# Predictions of a model fitted to DFT for possibly hypothetical materials (not simulated directly)

* (0001) HfTlSbO6 surface [P312]: ML-DFT (r2SCAN) VBM depth below vacuum 7.66 eV
* (10-1) C26H26S2 surface [P-1]: ML-r²SCAN+rVV10 VBM depth below vacuum 4.47 eV
* Fe3CuF8 [R-3], (0001) surface: ML-r²SCAN+U VBM depth below vacuum 5.28 eV
* (11-20) CoOHF surface [R3m]: ML-r²SCAN+rVV10 VBM depth below vacuum 4.58 eV
* (2-11) NpSc2Cs2S6 surface [P1]: ML-DFT (r2SCAN) VBM depth below vacuum 4.16 eV
* (001) BiLaO4 surface [P21/c]: ML-r²SCAN+rVV10 VBM depth below vacuum 6.07 eV
* (111) Tl2HInCl6 surface [Fm-3m]: ML-DFT (r2SCAN) VBM depth below vacuum 7.23 eV
* (211) GaZn2LiS4 surface [I41/a]: ML-DFT (r2SCAN) VBM depth below vacuum 6.08 eV
* CsKCa6Si2As2 [P2/m], (100) surface: ML-r²SCAN+rVV10 VBM depth below vacuum 1.83 eV
* (112) ZnNd2MgO5 surface [I4/mcm]: ML-r²SCAN+rVV10 (remark: 4f levels left out) VBM depth below vacuum 5.50 eV
* (01-15) Rb2SnSe2O6 surface [R-3m]: ML-r²SCAN+rVV10 VBM depth below vacuum 4.98 eV
* Ca2Y2Se5 [R-3m], (0001) surface: ML-r²SCAN+rVV10 VBM depth below vacuum 6.87 eV